Machine-learning estimates, not calculations

## θ-Al2O3 (space group C2/m), Ba on Al's site next to a vacancy of O
surrogate HSE06 hybrid DFT results
remark: shallow levels aren't counted
transition level ε(+/−) measured from the VBM: 4.45 eV

## hexagonal SiC (space group P63mc), diffusion of Si-site Ta via Si vacancies, 4H, q = -2
estimated r2SCAN meta-GGA results
migration barrier: 3.35 eV

## diamond cubic Si, Pt-Ni pair (Pt_Si–Ni_i)
estimated HSE06 hybrid DFT results
pairing energy (isolated defects minus complex) for Pt_Si^{0} + Ni_i^{0} → (Pt_Si-Ni_i)^{0}: 0.53 eV

## tetragonal GeO2 (space group P42/mnm), As interstitial migration, rutile, q = +3
ML-r2SCAN meta-GGA results
migration barrier: 1.3 eV